Surrogate-model predictions

Formula; Theory; Remark; Work of separation [J/m²]
monoclinic gadolinium niobate (010) with a cubic palladium(111) overlayer; estimated r2SCAN+rVV10; this method failed a lab check: work of separation; 0.86
cubic zinc telluride (110) with a monoclinic niobium diantimonide (20-1) overlayer; estimated r2SCAN+rVV10; this method failed a lab check: work of separation; 0.4
R-3 MgTiO3(0001) on P-421m BaSe3(100); estimated r2SCAN+rVV10; -; 0.45
cubic scandium monosulfide (100) with an orthorhombic titanium digermanide (010) overlayer; estimated r2SCAN+rVV10; -; 1.09